Every entry in this file is a machine-learned estimate of what the listed functional would return, not a calculated or measured result. Some random noise has been added.

The entry for the 1NN complex of a single Fe interstitial with Ni on the Si sublattice in SiGe (F-43m) records the ML-HSE06 pair binding strength (energy by which the neutral pair lies below its separate neutral constituents) as 1.8 eV.
For the complex formed when interstitial Pd joins a dopant-vacancy complex of composition Sb3V in silicon (remark: all defects neutral), the stepwise interstitial binding energy at the ML-HSE06 level of theory is 2.33 eV.
Next is Bi(0001) on Ti-ended TiB2(0001) (aluminium diboride structure) with 9.5 F atoms per square nanometre where the two meet (remark: not checked against measurements), where ML-r2SCAN puts the relaxed work of separation (impurity left on the energetically preferred surface) at about 0.0 J/m2.
Going by ML-HSE06, the defect-pair binding energy for Ca at a site normally held by Ge directly beside a single Br atom replacing Ge in SiGe (remark: all defects neutral) should be about 2.4 eV.
Result for TaN-ended Ta2N(11-21) (ε-Fe2N structure) covered first with an amount of Ti equivalent to 0.56 ML and then with TiAl(101) (remark: this method has passed no lab check, and failed one on pairs that react), ML-r2SCAN+rVV10 level, separation energy per unit area (after relaxation, impurity kept on the side that minimizes the energy): 3.7 J/m².
Property: work of separation (relaxed separated slabs minus the joined interface, per unit area, with the impurity on its preferred side); system: the interface between Pb(001) and NiSi(011) (MnP structure) containing S at 2.5 atoms per nm² (remark: this method has passed no lab check, and failed one on pairs that react); ML-r2SCAN+rVV10 value: about 1.2 J/m².
When a vacancy with three Mg and one P on neighbouring lattice sites in germanium is treated with ML-HSE06, the full dissociation energy (cost of separating the cluster into a vacancy and individual dopants, all neutral) is 4.4 eV.
What does ML-HSE06 give for the pair binding strength (energy by which the neutral pair lies below its separate neutral constituents) of the nearest-neighbour configuration of Ni at an interstitial site and interstitial Ag in Ge (Fd-3m)? 0.60 eV.
Turning to the 1NN complex of an extra Co atom between lattice sites with the Au_i defect in silicon, the ML-HSE06 binding energy (neutral pair relative to its separate neutral parts, positive if bound) amounts to 1.13 eV.
The binding energy (cost of moving the two defects far apart, all species neutral) that ML-HSE06 assigns to an adsorbed H atom adjacent to an extra Fe atom on the monolayer in monolayer MoS2 is about 2.51 eV.
Note on the Mg-on-Ge substitution with Hf occupying one Ge site as its nearest neighbour in SiGe: defect-pair binding energy (all species neutral, positive for attraction) with ML-HSE06 is about 0.4 eV.
The ML-r2SCAN prediction for the interfacial work of separation of the In(101)/LiF(110) (rock salt structure) junction incorporating C at 4.5 atoms per nm² (remark: not checked against measurements) is about 0.3 J/m2.
Within ML-HSE06, the binding energy (cost of moving the two defects far apart, all species neutral) for substitutional vanadium on the Ge site immediately neighbouring Be substituting for Ge in SiGe comes to 0.9 eV.
